Values estimated by a neural network for materials that may not exist (not first-principles results)

ML-r2SCAN predicts that the (001) facet of NdPdTi [I-4c2, no. 120] has an electron work function of 2.85 eV. ML-r2SCAN with HSE06 band edges predicts that As substituting for S (As_S) in zinc sulfide [F-43m, no. 216] (at the defect's most favorable μ limit) (remark: further charges may be stable) has a formation energy (E_F = E_g/2) of 0.75 eV. ML-r2SCAN predicts that AlN(10-10) contacted by BePd has an interfacial energy per unit area (γ_int) of 1.88 J m-2. ML-HSE06+D3 predicts that EuSeSnTe [P-421c, no. 114] (remark: without LO-TO splitting) has a highest-frequency Γ mode without LO–TO splitting of 159 cm⁻¹. ML-r2SCAN gives the (11-1) facet of Ag5Ba12Pt2 [C2/m, no. 12] an electron work function of 2.36 eV. ML-r2SCAN with HSE06 band edges predicts that Li in an interstitial position (Li_i) in arsenopyrite-type FeSSb (at the defect's most favorable μ limit) (remark: further charges may be stable) has a formation energy (E_F = E_g/2) of 1.24 eV. ML-r2SCAN predicts that As2TeSeS [P21/m] has a predicted band gap of 0.75 eV. ML-r2SCAN gives AsCl15Zr6 [P2221, no. 17] an E_form of -2.04 eV atom⁻¹. ML-r2SCAN+rVV10 gives MoGa6Al7Sb6As7S [R3] a predicted band gap of 0.25 eV. ML-r2SCAN+rVV10 with HSE06 band edges predicts that the C2/c BiVO4(010)/I-42d CuGaS2(110) interface has an E_v(film) - E_v(substrate) of -2.07 eV. ML-r2SCAN with HSE06's shift gives amorphous In39As15Te37Se9 (remark: a learned potential made the glass; this method failed a lab check) a predicted optical gap E_opt from Tauc extrapolation of 0.71 eV. ML-HSE06 predicts that the (010) facet of barium carbonate [C2/c, no. 15] (from the bulk band edges) has an ionization potential (IP) of 6.54 eV. an ML model of a dielectric-dependent hybrid + spin-orbit coupling predicts that AgTaO3/KTaO3 on SrTiO3(001) (remark: this method failed a lab check) has an E_v(first layer) - E_v(second layer) of 0.80 eV. ML-HSE06 on a learned potential's paths predicts that C_i diffusion in osmium tetracarbonyl dichloride [C2/c, no. 15] (ion charge: 2, path: the easiest) has an activation energy for migration of 0.86 eV. ML-r2SCAN+rVV10 with HSE06 band edges predicts that Sb2Te3 monolayer in contact with VTe2 (remark: this method failed a lab check) has a Schottky barrier height for electrons of 0.31 eV. ML-r2SCAN with HSE06's shift gives amorphous SiCaOxNy (Si:Ca = 78:22, O:N = 49:51) (remark: a learned potential made the glass; this method failed a lab check) a predicted optical gap E_opt from Tauc extrapolation of 5.10 eV. ML-r2SCAN gives Ti4MoCo5 [P4/mmm] an E_form of -0.31 eV atom⁻¹. ML-r2SCAN+rVV10 predicts that a K(110) coating on MoB2(01−12) (remark: this method failed a lab check) has a separation work of 1.30 J m-2. ML-r2SCAN with HSE06 band edges gives a Se-on-Mn antisite (Se_Mn) in MgMnSe2 [R-3m, no. 166] (at the defect's most favorable μ limit) (remark: further charges may be stable) a formation energy (E_F = E_g/2) of 1.62 eV. ML-r2SCAN gives Li2ZnAlH7 [Imma] an average electron effective mass of 0.48 m₀. ML-r2SCAN+rVV10 with HSE06 band edges predicts that Fm-3m Au(110) on R-3 ZnPtF6(01-12) (remark: this method failed a lab check) has a Schottky barrier height for electrons of 0.56 eV. ML-r2SCAN with HSE06 band edges predicts that Zn in an interstitial position (Zn_i) in BaN2O2Si2 [Pbcn, no. 60] (at the defect's most favorable μ limit) (remark: further charges may be stable) has a formation energy (E_F = E_g/2) of 2.57 eV. ML-r2SCAN predicts that Pd9Sr2Y [Fmm2, no. 42] has an E_form of -0.60 eV atom⁻¹. ML-r2SCAN gives AcAgAu3O8Sc [R-3, no. 148] an average electron effective mass of 1.93 m₀.